Machine-learning estimates, not calculations

estimated r2SCAN+rVV10 predicts that a film of cubic YP(100) on tetragonal MgF₂(110) (remark: this method failed a lab check: work of separation) has a work of separation of 0.52 J/m².

estimated r2SCAN+rVV10 gives the diamond-type C(001)/CuZn(110) interface (remark: this method failed its lab check) a work of separation of 2.87 J/m².

estimated r2SCAN+rVV10 predicts that a film of tetragonal Bi₂MgO₆(100) on monoclinic ScNbO₄(010) has a work of separation of 1 J/m².

estimated r2SCAN+rVV10 gives the KCl(110)/Mo(110) interface (remark: this method failed a lab check: a work of adhesion's change between two substrates) a work of separation of 0.6 J/m².

estimated r2SCAN+rVV10 predicts that a film of cubic RbH(110) on cubic LuNiSb(110) has a work of separation of 1.27 J/m².

estimated r2SCAN+rVV10 predicts that the BiOCl(001)/Hf(0001) interface (remark: this method failed a lab check: a work of adhesion's change between two substrates) has a work of separation of 1.76 J/m².

estimated r2SCAN+rVV10 gives the V-terminated V₂AlC(0001)/Sr(001) interface (remark: this method has passed no lab check, and failed one on pairs that react) a work of separation of 1.79 J/m².

estimated r2SCAN+rVV10 predicts that a film of orthorhombic IrGe(011) on cubic YPt₂(100) has a work of separation of 3.29 J/m².

estimated r2SCAN+rVV10 gives a film of TiO₂(101) [I4₁/amd] on trigonal Sm₂O₂S(0001) a work of separation of 1.27 J/m².

estimated r2SCAN+rVV10 predicts that Fm-3m Rh2P(111) on Cmmm CdUO4(010) (remark: this method failed a lab check: work of separation) has a work of separation of 0.97 J/m².

estimated r2SCAN+rVV10 predicts that a film of orthorhombic Ni₂Si(100) on trigonal GeO₂(01-11) (remark: this method failed a lab check: work of separation) has a work of separation of 2.38 J/m².

estimated r2SCAN+rVV10 gives a film of tetragonal BaTiO₃(100) on cubic LiBr(100) a work of separation of 0.87 J/m².